compound & symmetry & system & theory & remark & result \\
\hline
non-crystalline Sr$_{0.84}$Mg$_{0.16}$O$_x$ & - & - & ML-r2SCAN with HSE06's shift & a learned potential made the glass; this method failed a lab check & estimated Tauc optical gap 3.73 eV \\
β-Al0.25In0.25Ga1.5O3/β-Al0.75In0.5Ga0.75O3 on β-Al0.75Ga1.25O3(010) & - & - & an ML model of a dielectric-dependent hybrid with spin–orbit coupling & this method failed a lab check & ΔE$_v$ (β-Al$_{0.25}$In$_{0.25}$Ga$_{1.5}$O$_3$ relative to β-Al$_{0.75}$In$_{0.5}$Ga$_{0.75}$O$_3$) -0.05 eV \\
C$_{17}$H$_{11}$NO & #2 & - & ML-r2SCAN+rVV10 & - & CBM effective mass 5.5 m_e \\
amorphous Ge30Sb15As4Se51 & - & - & ML-r2SCAN+rVV10 & a learned potential made the glass & Young's modulus of elasticity 24.4 GPa \\
non-crystalline Te$_{0.4}$Ge$_{0.24}$Se$_{0.23}$S$_{0.13}$ & - & - & ML-r2SCAN+rVV10 & a learned potential made the glass & per-atom formation energy -0.07 eV per atom \\
non-crystalline silicon phosphorus oxynitride (Si$_{0.52}$P$_{0.48}$O$_{1.338}$N$_{0.601}$) & - & - & ML-r2SCAN+rVV10 & a learned potential made the glass & Young's modulus of elasticity 100 GPa \\
Fm-3m GeTe(100) on Cmc21 BaZnF4(010) & - & - & ML-r2SCAN+rVV10 with HSE06 band edges & - & ΔE$_v$ (GeTe relative to BaZnF$_4$) 4.90 eV \\
Cs$_2$LiAlF$_6$ (11$\bar{2}$3) surface & #166 & - & ML-r2SCAN & - & surface formation energy 0.31 J m-2 \\
Ca$_2$Ag$_2$In & #127 & - & ML-r2SCAN & - & ħω_p 4.58 eV \\
Ba$_3$Mg$_6$AlInO$_{12}$ & #15 & - & ML-r2SCAN & - & ε$_∞$ (r2SCAN) 3.35 \\
Ta$_2$Os$_3$Al & #123 & - & ML-r2SCAN & - & K$_0$ 286 GPa \\
Ni7PtSb2P2 & I4/mmm & - & ML-r2SCAN & - & ħω_p 4.24 eV \\
Zn$_3$(PSe$_4$)$_2$ & #14 & at 300 kelvin & ML-r2SCAN & - & lattice thermal conductivity without isotope scattering 1.26 W/(m K) \\
Ge(SO$_3$)$_2$ & #14 & substitutional Al on the Ge site, at the chemical potential limit most favorable to the defect & ML-r2SCAN with HSE06 band edges & further charges may be stable & formation energy with the Fermi level at midgap 0.81 eV \\
La2HfBe2In3Ga4Ag3 & P1 & Ag and In on each other's sites, charge: 0 & ML-r2SCAN & - & formation energy of a close antisite pair 0.01 eV \\
wurtzite-derived Mg$_2$PN$_3$(100) with a trigonal MgI$_2$(0001) overlayer & - & - & ML-r2SCAN+rVV10 with HSE06 band edges & - & ΔE$_v$ (MgI$_2$ relative to Mg$_2$PN$_3$) -2.37 eV \\
I$_2$Te$_2$Se (2L) & - & - & ML-r2SCAN+rVV10 & this method failed a lab check & ideal work of separation 0.275 J m-2 \\
KNaGe$_4$P$_6$ & #2 & - & ML-r2SCAN & - & ε$_∞$ (r2SCAN) 8.4 \\
rhombohedral Bi(01$\bar{1}$2) on top of cubic ZrO$_2$(111) & - & - & ML-r2SCAN+rVV10 & this method failed a lab check & work of separation W$_{sep}$ 0.36 J m-2 \\
La$_2$MgPtO$_6$ & #148 & Mg interstitial, at the chemical potential limit most favorable to the defect & ML-r2SCAN with HSE06 band edges & further charges may be stable & formation energy with the Fermi level at midgap 4.49 eV \\
ZnGeF6 & R-3 & O on F's site & ML-r2SCAN with HSE06 band edges & further charges may be stable & (1−/0) CTL above the VBM 4.24 eV \\
CoPdGe (21$\bar{3}$1) surface & #189 & - & ML-r2SCAN & - & work function φ 4.63 eV \\
rhombohedral NaTmS$_2$(0001) with an orthorhombic NiFe$_2$O$_4$(100) [spinel (110)] overlayer & - & - & ML-r2SCAN+rVV10 with HSE06 band edges & 4f levels left out & ΔE$_v$ (NiFe$_2$O$_4$ relative to NaTmS$_2$) -1.22 eV \\
LiCuMgSe2 & P3m1 & Se vacancy & ML-HSE06 & further charges may be stable & (1−/0) CTL above the VBM 1.99 eV \\
SrCdP$_3$O$_2$N$_5$ & #14 & N-site vacancy & ML-r2SCAN with HSE06 band edges & further charges may be stable & (0/1+) CTL above the VBM 2.72 eV \\
Mg2IrO4 & Pnma & (100) surface & ML-r2SCAN & - & ionization energy 4.10 eV \\
Y & Fm-3m & dilute Ge solute & ML-r2SCAN & - & solution energy relative to the elemental solute -1.40 eV \\
Ti3Mo & Fm-3m & (210) surface & ML-r2SCAN & - & work function φ 3.74 eV \\
non-crystalline Se$_{0.54}$Ga$_{0.24}$Te$_{0.22}$ & - & - & ML-r2SCAN+rVV10 & a learned potential made the glass & Young's modulus of elasticity 23.1 GPa \\
film of monoclinic CoGe(100) on tetragonal CaHI(001) & - & - & ML-r2SCAN+rVV10 with HSE06 band edges & this method failed a lab check & Φ$_{Bn}$ 1.42 eV \\
Sr$_2$InTaO$_6$ & #12 & substitutional Er on the Sr site, at the chemical potential limit most favorable to the defect & ML-r2SCAN with HSE06 band edges & further charges may be stable & formation energy with the Fermi level at midgap 0.47 eV \\
crystalline Si$_3$Ag/Al$_2$O$_3$, with 4.5 O/nm² at the interface & - & - & ML-r2SCAN & a learned potential made the glass; this method failed a lab check & effective work function of the metal on the dielectric 4.06 eV \\